Au with Ta in solid solution (900 K) was studied in ML-r²SCAN, where its free energy change per solute atom on segregation from the bulk to grain boundaries equals -0.15 eV.